Machine-learning estimates, not calculations

surrogate HSE06 run on polar orthorhombic HfO2, Zr on Hf's site next to interstitial Cu finished: charge-neutral pair binding energy = 0.15 eV
ML-estimated HSE06 run on zinc-blende GaP, S on P's site next to interstitial Be finished: energy released by the reaction S_P(+1) + Be_i(+2) → S_P–Be_i(+3) = -1.08 eV
ML-HSE06 run on beta-Ga2O3 (space group C2/m), La on Ga's site next to Si on O's site finished: binding energy of the neutral pair = 0.07 eV
ML-estimated HSE06 run on germanium, Al_Ge substitution next to a Na atom at an interstitial site finished: E_B (neutral) = 1.13 eV
estimated HSE06 run on alpha-Al2O3 (space group R-3c), interstitial Fe atom immediately neighbouring O at an interstitial site finished: binding energy (positive if they attract) (Fermi level at the valence band's top) = -0.83 eV
surrogate HSE06 run on Si-I, Pd_Si substitution beside a Ga_Si substitution finished: binding energy (attraction positive) for Ga_Si(-1) + Pd_Si(0) → Ga_Si–Pd_Si(-1) = 0.38 eV
ML-predicted HSE06 run on wurtzite GaN, Nb_Ga-Mn_i pair finished: binding energy, neutral complex from neutral partners = 0.91 eV
ML-estimated HSE06 run on zinc-blende GaAs, complex of B replacing a Ga atom and Cl on the As site finished: binding energy (positive if they attract) (between neutral defects) = 0.32 eV